* Na2PbCr2O8 (R-3m): ML-r2SCAN meta-GGA predicted volume deformation potential of the minimum direct band gap 0.89 eV
* C7H14ClNS2Sr (P-1, No. 2): ML-r2SCAN+rVV10 predicted volume deformation potential of the minimum direct band gap -0.21 eV
* InMo4Te4Se4 (F-43m, No. 216): ML-r2SCAN meta-GGA predicted volume deformation potential of the minimum direct band gap 0.70 eV
* ZnNiPdO4 (Imma, No. 74): ML-r2SCAN+U predicted volume deformation potential of the minimum direct band gap 0.50 eV